# Properties predicted by machine learning

compound  symmetry  functional  result
C26H30N4S4  P-1  ML-r²SCAN+rVV10  hole mass 7.0 m_e
RbAg2YCl6  R3  ML-r²SCAN+rVV10  hole mass 2.70 m_e
In(NH3)2I3  C2/m  ML-r²SCAN+rVV10  hole mass 1.29 m_e
RbTlPdBr4  Pmmm  ML-r²SCAN+rVV10  hole mass 2.16 m_e
YAg5Se4  Pm  ML-r²SCAN  hole mass 0.65 m_e
CsRbWO2F4  Ama2  ML-r²SCAN  hole mass 10.8 m_e
Na2Cl3F6  C2/c  ML-r²SCAN  hole mass 8.3 m_e
Rb2PuSe3  C2/m  ML-r²SCAN+rVV10, averaged at 300 K  mean hole mass 3.11 mₑ
Ra3Nb2CuO9  R3m  ML-r²SCAN  hole mass 3.6 m_e
Zn3Fe2SiS8  Pc  ML-r²SCAN  hole mass 2.77 m_e
Ca2Ag2USe6  C2/m  ML-r²SCAN+rVV10  hole mass 0.93 m_e
Cs3K9Mg4Mn8F36  I4mm  ML-r²SCAN+U  hole mass 22.6 m_e
ScSiTaO6  P42nm  ML-r²SCAN  hole mass 1.85 m_e
V3TeBr4Cl3  P1  ML-r²SCAN+U+rVV10  hole mass 6.2 m_e
Sr8Zr7TiSn8O48  P312  ML-r²SCAN  hole mass 8.1 m_e
BaPbV2O7  Pc  ML-r²SCAN  hole mass 4.7 m_e
Ba6Sb2PN  P21/c  ML-r²SCAN+rVV10  hole mass 1.17 m_e
YAg3PdO4  C2/m  ML-r²SCAN  hole mass 1.69 m_e
Rb4Ce2MgZnTe8  P-1  ML-r²SCAN+rVV10  hole mass 2.36 m_e
Zn2PdBr6  C2/m  ML-r²SCAN  hole mass 2.29 m_e
Ag3SiP7  P21/m  ML-r²SCAN  hole mass 0.52 m_e
Se24H32Lu2O22  P-1  ML-r²SCAN+rVV10  hole mass 4.2 m_e
C6H16Cl2N2  P21/c  ML-r²SCAN+rVV10  hole mass 6.7 m_e
C2H8N4O4Se  P-1  ML-r²SCAN+rVV10  hole mass 7.0 m_e